Estimates, from a fitted model

Columns: ML-estimated static dielectric constant ε_s; ML-estimated high-frequency dielectric constant
Rb0.3Na0.7I | 6.3 2.9
Sr2CaGe2O7 | 10.4 3.0
YPtO3 | 13.1 6.5
KLaSiSe4 | 11.2 5.3